crystal  functional  remark  electron barrier from the first layer into the second [eV]
AgNbO3/Sr0.5Pb0.5Sn0.5Ti0.5O3 interface on SrTiO3(001)  an ML model of a dielectric-dependent hybrid+SOC  this method failed a lab check  1.56
Ba0.5Pb0.5Hf0.25Sn0.75O3/KNbO3 interface on PbHfO3(001)  an ML model of a dielectric-dependent hybrid+SOC  this method failed a lab check  -1.47
β-Al1.5In0.25Ga0.25O3/β-(Al0.375Ga0.625)2O3 interface on β-Al1.5In0.25Ga0.25O3(001)  an ML model of a dielectric-dependent hybrid+SOC  this method failed a lab check  -0.20
Na0.5Ag0.5TaO3/K0.5Na0.5SbO3 interface on CaSnO3(001)  an ML model of a dielectric-dependent hybrid+SOC  this method failed a lab check  -2.04
Ba0.5Sr0.5TiO3/PbGeO3 on LSAT(001)  an ML model of a dielectric-dependent hybrid+SOC  this method failed a lab check  -1.79
CaZr0.5Sn0.5O3/La0.5Y0.5ScO3 interface on SrTiO3(001)  an ML model of a dielectric-dependent hybrid+SOC  this method failed a lab check  0.28
SrHfO3/Ba0.5Pb0.5Hf0.75Ti0.25O3 interface on AgTaO3(001)  an ML model of a dielectric-dependent hybrid+SOC  this method failed a lab check  -1.63
β-(Al0.375Ga0.625)2O3/β-Al1.25In0.25Ga0.5O3 interface on β-Al0.25Ga1.75O3(001)  an ML model of a dielectric-dependent hybrid+SOC  this method failed a lab check  0.01
Ba0.5Sr0.5HfO3/BaSn0.25Ti0.75O3 interface on SrTiO3(001)  an ML model of a dielectric-dependent hybrid+SOC  this method failed a lab check  -1.98
BaTiO3/Sr0.5Pb0.5SnO3 on KTaO3(001)  an ML model of a dielectric-dependent hybrid+SOC  this method failed a lab check  0.49
β-AlIn0.25Ga0.75O3/β-AlIn0.5Ga0.5O3 interface on β-Ga2O3(001)  an ML model of a dielectric-dependent hybrid+SOC  this method failed a lab check  -0.40
β-AlGaO3/β-Ga2O3 on β-Al0.75In0.25GaO3(−201)  an ML model of a dielectric-dependent hybrid+SOC  this method failed a lab check  -0.82
β-(Al0.375Ga0.625)2O3/β-Al1.25In0.5Ga0.25O3 interface on β-Al0.5Ga1.5O3(001)  an ML model of a dielectric-dependent hybrid+SOC  this method failed a lab check  -0.24
LaGaO3/NaTaO3 interface on Ba0.5Sr0.5TiO3(001)  an ML model of a dielectric-dependent hybrid+SOC  this method failed a lab check  -1.52
Ba0.5Sr0.5ZrO3/Sr0.5Pb0.5HfO3 interface on Sr0.5Pb0.5HfO3(001)  an ML model of a dielectric-dependent hybrid+SOC  this method failed a lab check  -0.08
KTaO3/NaNbO3 interface on LaAlO3(001)  an ML model of a dielectric-dependent hybrid+SOC  this method failed a lab check  -0.26
β-(In0.125Ga0.875)2O3/β-(Al0.375Ga0.625)2O3 interface on β-In0.25Ga1.75O3(010)  an ML model of a dielectric-dependent hybrid+SOC  this method failed a lab check  0.91
PbSnO3/SrHf0.75Sn0.25O3 interface on KTa0.25Nb0.75O3(001)  an ML model of a dielectric-dependent hybrid+SOC  this method failed a lab check  2.61
CaSnO3/SrHf0.75Sn0.25O3 interface on CaHf0.75Ge0.25O3(001)  an ML model of a dielectric-dependent hybrid+SOC  this method failed a lab check  1.94
β-Al0.75In0.5Ga0.75O3/β-Al0.5Ga1.5O3 on β-Al0.25Ga1.75O3(010)  an ML model of a dielectric-dependent hybrid+SOC  this method failed a lab check  0.57
Ba0.5Ca0.5Zr0.75Sn0.25O3/PbHfO3 interface on LaInO3(001)  an ML model of a dielectric-dependent hybrid+SOC  this method failed a lab check  -1.26
LaIn0.5Y0.5O3/K0.5Ag0.5NbO3 on KTaO3(001)  an ML model of a dielectric-dependent hybrid+SOC  this method failed a lab check  -3.32
β-Al1.5In0.25Ga0.25O3/β-Al0.5In0.25Ga1.25O3 on β-Al0.5In0.25Ga1.25O3(−201)  an ML model of a dielectric-dependent hybrid+SOC  this method failed a lab check  -0.70
β-Al1.5In0.5O3/β-In0.25Ga1.75O3 on β-Bi2O3(001)  an ML model of a dielectric-dependent hybrid+SOC  this method failed a lab check  -1.04